Task: estimate the ML model of a dielectric-dependent hybrid + SOC result for SrTiO3/Ba0.5Pb0.5Zr0.5Ge0.5O3 on SrTiO3(001) (remark: this method failed a lab check).
Answer: electron barrier from the first layer into the second 1.21 eV

Task: estimate the ML model of a dielectric-dependent hybrid + SOC result for the β-Al0.75In0.5Ga0.75O3–β-Ga1.5In0.5O3 heterointerface on a (−201) β-Al0.25Ga1.75O3 substrate (remark: this method failed a lab check).
Answer: electron barrier from the first layer into the second -0.37 eV

Task: estimate the ML model of a dielectric-dependent hybrid + SOC result for the β-Al0.75In0.5Ga0.75O3–β-Al1.25In0.5Ga0.25O3 heterointerface on a (−201) β-Ga2O3 substrate (remark: this method failed a lab check).
Answer: electron barrier from the first layer into the second 0.43 eV

Task: estimate the ML model of a dielectric-dependent hybrid + SOC result for the β-Al1.5In0.25Ga0.25O3–β-Al1.25In0.25Ga0.5O3 heterointerface on a (010) β-Al0.25Ga1.75O3 substrate (remark: this method failed a lab check).
Answer: electron barrier from the first layer into the second -0.23 eV

Q: What does an ML model of a dielectric-dependent hybrid + SOC give for Ba0.5Sr0.5TiO3/AgNbO3 on SrTiO3(001) (remark: this method failed a lab check)?
A: The electron barrier from the first layer into the second is -0.55 eV.

Q: What does an ML model of a dielectric-dependent hybrid + SOC give for the SrTi0.25Hf0.75O3–Pb0.5Sr0.5HfO3 heterointerface on a (001) AgTaO3 substrate (remark: this method failed a lab check)?
A: The electron barrier from the first layer into the second is 0.19 eV.

Task: estimate the ML model of a dielectric-dependent hybrid + SOC result for the β-Ga1.5In0.5O3–β-Ga0.5Al1.5O3 heterointerface on a (−201) β-Al0.5Ga1.5O3 substrate (remark: this method failed a lab check).
Answer: electron barrier from the first layer into the second 1.48 eV

Q: What does an ML model of a dielectric-dependent hybrid + SOC give for the PbSnO3–CaHfO3 heterointerface on a (001) BiScO3 substrate (remark: this method failed a lab check)?
A: The electron barrier from the first layer into the second is 2.70 eV.